A fitted model's guesses for materials that may not exist (not simulated directly)

Within ML-DFT-r2SCAN, Mg₄NiPt (C2/c) is found to have an inverse volume compressibility of 69 GPa.

Nb5Si2P (I4/mcm) was studied in ML-DFT-r2SCAN, where its inverse volume compressibility equals 209 GPa.

Ca₂OTe (P4/nmm) was studied in ML-r2SCAN+rVV10, where its inverse volume compressibility equals 53 GPa.

Ba₂GeF₈ (C2/m) was studied in ML-DFT-r2SCAN, where its inverse volume compressibility equals 45 GPa.

Sc₃In₉Cu₂₃PtAu₂ (P2/m) was studied in ML-DFT-r2SCAN, where its inverse volume compressibility equals 120 GPa.

Within ML-DFT-r2SCAN, La₅IrAg₄ (P4/mmm) is found to have an inverse volume compressibility of 60 GPa.

Within ML-DFT-r2SCAN, Mg₃Zr₂InNi₃IrAu₄ (R3̄m) is found to have an inverse volume compressibility of 133 GPa.

Within ML-DFT-r2SCAN, Sr12Ag11Pd8Pt5 (Pmm2) is found to have an inverse volume compressibility of 61 GPa.

YMg₁₂ (I4/mmm) was studied in ML-DFT-r2SCAN, where its inverse volume compressibility equals 41 GPa.

Sc₅Pt₄Pd (P4/mmm) was studied in ML-DFT-r2SCAN, where its inverse volume compressibility equals 146 GPa.

CaNb8Ga2Pd6Pt3 (Cmmm) was studied in ML-DFT-r2SCAN, where its inverse volume compressibility equals 179 GPa.

AgRhZn₂ (I4/mmm) was studied in ML-DFT-r2SCAN, where its inverse volume compressibility equals 150 GPa.

Within ML-DFT-r2SCAN, Sr₂Zn₃PtSb₄ (P4̄m2) is found to have an inverse volume compressibility of 60 GPa.

La₂CuPd₁₂Au (C2/m) was studied in ML-DFT-r2SCAN, where its inverse volume compressibility equals 139 GPa.

SrLa₂MgSe₃S₂ (Cmcm) was studied in ML-r2SCAN+rVV10, where its inverse volume compressibility equals 55 GPa.

Within ML-DFT-r2SCAN, Nb₂Fe₃In (P4/mmm) is found to have an inverse volume compressibility of 140 GPa.

Y₅LaSb₆ (C2/m) was studied in ML-r2SCAN+rVV10, where its inverse volume compressibility equals 64 GPa.

Within ML-r2SCAN+rVV10, TaO2H5Cl6 (C2/c) is found to have an inverse volume compressibility of 15 GPa.

Within ML-DFT-r2SCAN, Y₂RuPdFe₂ (P2₁) is found to have an inverse volume compressibility of 114 GPa.

Within ML-DFT-r2SCAN, GaSiO3 (I41/a) is found to have an inverse volume compressibility of 52 GPa.

Y₄AsO₃ (I4/mmm) was studied in ML-r2SCAN+rVV10, where its inverse volume compressibility equals 127 GPa.

Within ML-r2SCAN+rVV10, RbScCl₄ (Pbcn) is found to have an inverse volume compressibility of 17 GPa.

Within ML-DFT-r2SCAN, Ti₂Ru₃Ge (P6₃/mmc) is found to have an inverse volume compressibility of 210 GPa.

Ba₂La₆Ga (Fm3̄m) was studied in ML-DFT-r2SCAN, where its inverse volume compressibility equals 20 GPa.

Ba2Hf6O13 (C2/m) was studied in ML-DFT-r2SCAN, where its inverse volume compressibility equals 126 GPa.

Within ML-DFT-r2SCAN, Ca₂Rh₃ (Fdd2) is found to have an inverse volume compressibility of 92 GPa.

BaCaMg₂Ga₃F₁₇ (R3m) was studied in ML-DFT-r2SCAN, where its inverse volume compressibility equals 69 GPa.

Within ML-DFT-r2SCAN, Ta₅WMo₆ (Immm) is found to have an inverse volume compressibility of 252 GPa.

Within ML-r2SCAN+U, In3CuMoF10 (Imm2) is found to have an inverse volume compressibility of 27 GPa.

NaClO₃ (R3m) was studied in ML-DFT-r2SCAN, where its inverse volume compressibility equals 23 GPa.

Within ML-DFT-r2SCAN, Na₂Ni₁₂Fe₇ (C2/m) is found to have an inverse volume compressibility of 133 GPa.

Within ML-DFT-r2SCAN, CaCo₃Ni₁₆Sb₂Rh₉ (I4̄3m) is found to have an inverse volume compressibility of 193 GPa.